Estimated by a model fitted to DFT

Within ML-r²SCAN+rVV10, TaN(10-11) (P-62m) on YAg(110) (Pm-3m) is found to have a work of separation of 2.91 J/m².

Within ML-r²SCAN+rVV10, Im-3m Mo(110) on P-4m2 InGaP2(100) [zincblende (110)] (remark: this method failed a lab check: work of separation) is found to have a work of separation of 2.96 J/m².